Estimates, from a fitted model

ML-estimated bandgap [eV]:
Pm$_{1.4}$Tl$_{0.6}$O$_{3}$ 3.00
orthorhombic SnKPSe$_{5}$ (space group Pbam) 1.85
Ni$_{0.9}$Fe$_{0.1}$O 3.72
CI3.5Cl0.5 2.25
Li2Cd(GeSe3)2 2.31
SnIn$_{2}$Na$_{2}$S$_{6}$ 2.65
Ag$_{1.29}$Cu$_{0.71}$GeS$_{3}$ 1.77
Na$_{1.96}$Rb$_{0.04}$KSb 1.11
Sr2Er0.8Nd0.2RuO6 1.46
OsBaSr$_{2}$O$_{6}$ 0.73
Mg$_{2}$SiS$_{4}$ 4.27
SnZrO$_{3}$ 2.65
InBr$_{0.99}$Cl$_{0.01}$ 2.12
Rb$_{3}$N 1.06
ZrBa$_{2}$Se$_{4}$ 1.08
Sm$_{6}$H$_{4}$Ge$_{3}$O$_{14}$ 3.78
CsSbAs$_{2}$O$_{6}$ 3.54
SbGa$_{0.46}$Bi$_{0.54}$Se$_{2}$ 0.66
Lu$_{0.8}$Sm$_{2.2}$WO$_{6}$Cl$_{3}$ 3.51
CsF$_{5}$Zr 8.59
Ni$_{2}$GeS$_{4}$ 1.07
Ir0.6365Br0.0335S2 1.63
InAs$_{0.63}$Sb$_{0.37}$ 0.13
TlSmS$_{0.05}$Se$_{1.95}$ 1.47